Surrogate-model predictions

- hcp erbium(0001) covered by cubic titanium carbide (100): surrogate r²SCAN+rVV10 work of interfacial separation 3.04 J m⁻²
- cubic hafnium nitride (100) covered by rutile iridium oxide (100): surrogate r²SCAN+rVV10 work of interfacial separation 4.33 J m⁻²
- WC-type molybdenum phosphide (10-10) covered by WC-type zirconium monotelluride (10-10): surrogate r²SCAN+rVV10 work of interfacial separation 0.6 J m⁻²
- tetragonal CoPt(101) covered by anti-ThCr2Si2-type La2BiO2(103): surrogate r²SCAN+rVV10 work of interfacial separation 1.77 J m⁻²
- tetragonal titanium aluminide (001) covered by orthorhombic SrNbO3(100): surrogate r²SCAN+rVV10 work of interfacial separation 2.82 J m⁻²
- tetragonal Cu2CdSiTe4(001) covered by cubic barium oxide (100): surrogate r²SCAN+rVV10 work of interfacial separation 0.64 J m⁻²
- rhombohedral neodymium aluminate (10-14) covered by cubic Nb3Pt(110): surrogate r²SCAN+rVV10 (remark: this method failed a lab check: work of separation) work of interfacial separation 2.5 J m⁻²
- cubic nickel monoaluminide (110) covered by CsCl-type thorium monotelluride (100): surrogate r²SCAN+rVV10 work of interfacial separation 3.23 J m⁻²
- indium monoselenide (0001) (P63/mmc) covered by β-BaO2H2(001): surrogate r²SCAN+rVV10 work of interfacial separation 0.32 J m⁻²
- P4/mmm BaNb4O6(001) on C2/m BiSe2(100): surrogate r²SCAN+rVV10 (remark: this method failed a lab check: work of separation) work of interfacial separation 1.09 J m⁻²
- orthorhombic V3B4(001) covered by hexagonal tungsten carbide (10-10): surrogate r²SCAN+rVV10 work of interfacial separation 6.67 J m⁻²
- P63/mmc Be(0001) on Fm-3m K2PdCl6(111): surrogate r²SCAN+rVV10 (remark: this method failed a lab check: work of separation) work of interfacial separation 0.72 J m⁻²